Surrogate-model predictions for known or invented materials:

formula & method & remark & result \\
\hline
amorphous Ge₂₄Si₅Se₇₁ & ML-r²SCAN+D3 & a learned potential made the glass & estimated band gap excluding tail states 1.79 eV \\
amorphous Al₁₇As₅Se₇₈ & ML-HSE06 hybrid DFT & a learned potential made the glass & estimated band gap excluding tail states 2.08 eV \\
amorphous La₀.₅Si₀.₂₈Al₀.₂₂O₀.₈₇₂N₀.₅₁₂ & ML-HSE06 hybrid DFT & a learned potential made the glass & estimated band gap including tail states 3.79 eV \\
amorphous S84Ta13Sc3 oxide & ML-HSE06 hybrid DFT & a learned potential made the glass & estimated band gap including tail states 4.89 eV \\
amorphous S77Mg23 oxynitride with 19% N & ML-r2SCAN meta-GGA & a learned potential made the glass & estimated band gap including tail states 3.42 eV \\
amorphous Sb₁₄Ga₆Se₈₀ & ML-HSE06 hybrid DFT & a learned potential made the glass & estimated band gap excluding tail states 1.61 eV \\
amorphous Si28Se72 & ML-HSE06 hybrid DFT & a learned potential made the glass & estimated band gap excluding tail states 2.88 eV \\
amorphous 45.9SiO₂–24MgO–20.8TiO₂–9.3La₂O₃ (mol%) & ML-r2SCAN meta-GGA & a learned potential made the glass & estimated band gap including tail states 3.39 eV \\
amorphous 58.2TiO₂–17.7La₂O₃–14.2Al₂O₃–9.9Ta₂O₅ (mol%) & ML-HSE06 hybrid DFT & a learned potential made the glass & estimated band gap including tail states 4.53 eV \\
amorphous Ge₂₃Sb₁₉As₁₉Se₃₉ & ML-HSE06 hybrid DFT & a learned potential made the glass & estimated band gap excluding tail states 1.63 eV \\
amorphous 37Al₂O₃–51.9SiO₂–11.1Y₂O₃ (mol%) & ML-HSE06 hybrid DFT & a learned potential made the glass & estimated band gap including tail states 5.59 eV \\
amorphous 50.4Ga₂O₃–26.5Y₂O₃–23MgO (mol%) & ML-HSE06 hybrid DFT & a learned potential made the glass & estimated band gap including tail states 4.50 eV \\
amorphous Si81Y19 oxynitride with 29% N & ML-HSE06 hybrid DFT & a learned potential made the glass & estimated band gap including tail states 4.64 eV \\
amorphous As₁₈Se₅₂Te₃₀ & ML-r²SCAN+D3 & a learned potential made the glass & estimated band gap excluding tail states 1.21 eV \\
amorphous Si67Ti20Al13 oxide & ML-r2SCAN meta-GGA & a learned potential made the glass & estimated band gap including tail states 3.28 eV \\
amorphous Si₀.₆₂Al₀.₂₃La₀.₁₅O₀.₉₈₂N₀.₅₅₂ & ML-HSE06 hybrid DFT & a learned potential made the glass & estimated band gap including tail states 4.35 eV \\
amorphous 51.5Al₂O₃–48.5MgO (mol%) & ML-r2SCAN meta-GGA & a learned potential made the glass & estimated band gap including tail states 3.82 eV \\
amorphous Sb₄₈Te₅₂ & ML-HSE06 hybrid DFT & a learned potential made the glass & estimated band gap excluding tail states 1.16 eV \\
amorphous Sb₁₈As₃Si₃Se₇₆ & ML-HSE06 hybrid DFT & a learned potential made the glass & estimated band gap excluding tail states 1.66 eV \\
amorphous La83Mg17 oxide & ML-r2SCAN meta-GGA & a learned potential made the glass & estimated band gap including tail states 3.64 eV \\
amorphous Ga₂₀Ge₂₉Te₄₅Se₆ & ML-r²SCAN+D3 & a learned potential made the glass & estimated band gap excluding tail states 1.17 eV \\
amorphous 82.9SiO₂–5.5La₂O₃–5Al₂O₃–6.6MgO (mol%) & ML-HSE06 hybrid DFT & a learned potential made the glass & estimated band gap including tail states 5.74 eV \\
amorphous Si36Ga18Se46 & ML-HSE06 hybrid DFT & a learned potential made the glass & estimated band gap excluding tail states 2.24 eV \\
amorphous Si89Ti11 oxynitride with 5% N & ML-r2SCAN meta-GGA & a learned potential made the glass & estimated band gap including tail states 2.94 eV \\
amorphous Ge₃₂As₉Si₁₉Se₃₁S₉ & ML-r²SCAN+D3 & a learned potential made the glass & estimated band gap excluding tail states 1.47 eV \\
amorphous 47.6Al₂O₃–38.7SiO₂–13.7Y₂O₃ (mol%) & ML-r2SCAN meta-GGA & a learned potential made the glass & estimated band gap including tail states 4.42 eV \\
amorphous 71SiO₂–20Y₂O₃–9Ta₂O₅ (mol%) & ML-r2SCAN meta-GGA & a learned potential made the glass & estimated band gap including tail states 4.20 eV \\
amorphous Si84La16 oxide & ML-r2SCAN meta-GGA & a learned potential made the glass & estimated band gap including tail states 4.56 eV \\
amorphous Si₀.₆₄Al₀.₂₃Ta₀.₁₃O₁.₁₂₁N₀.₅₅₂ & ML-HSE06 hybrid DFT & a learned potential made the glass & estimated band gap including tail states 3.71 eV \\
amorphous Ge₂₃Se₈S₃₀Te₃₉ & ML-HSE06 hybrid DFT & a learned potential made the glass & estimated band gap excluding tail states 1.81 eV \\
amorphous 29Al₂O₃–37.4MgO–20.6SiO₂–12.9TiO₂ (mol%) & ML-r2SCAN meta-GGA & a learned potential made the glass & estimated band gap including tail states 3.38 eV \\
a-Si0.66Sc0.23Al0.11O1.18N0.44 & ML-r2SCAN meta-GGA & a learned potential made the glass & estimated band gap including tail states 3.26 eV \\